Surrogate-model predictions

ML-r2SCAN+rVV10 gives a cubic PdCu3(110)/orthorhombic VB(010) stack a work per unit area to separate the interface into two free surfaces of 3.97 J/m^2.
ML-r2SCAN+rVV10 predicts that a fcc Al(110)/tetragonal Nb4N5(100) stack has a work per unit area to separate the interface into two free surfaces of 1.91 J/m^2.
ML-r2SCAN+rVV10 predicts that a trigonal TiTe2(0001)/trigonal Ta2C(10-10) stack has a work per unit area to separate the interface into two free surfaces of 1.99 J/m^2.
ML-r2SCAN+rVV10 gives a cubic AuZn(111)/fcc Au(111) stack a work per unit area to separate the interface into two free surfaces of 2.16 J/m^2.
ML-r2SCAN+rVV10 gives Fd-3m LaMg2(111) on P63/mmc Ti2AlC(0001) a work per unit area to separate the interface into two free surfaces of 2.88 J/m^2.
ML-r2SCAN+rVV10 gives a CsCl-type LiTl(111)/cubic GaSb(110) stack (remark: this method failed a lab check: work of separation) a work per unit area to separate the interface into two free surfaces of 1.05 J/m^2.
ML-r2SCAN+rVV10 predicts that C2/m Ti8Se3(001) on P63/mmc Zn(0001) has a work per unit area to separate the interface into two free surfaces of 2.08 J/m^2.
ML-r2SCAN+rVV10 predicts that a C15 HfMo2(100)/bcc Na(110) stack has a work per unit area to separate the interface into two free surfaces of 1.49 J/m^2.